Surrogate-model predictions

Within ML-predicted HSE, Nb replacing Ge paired with Ti replacing Ge in α-quartz GeO2 in No. 152 (remark: shallow levels aren't counted) is found to have a transition level ε(0/+) measured from the VBM of 4.54 eV.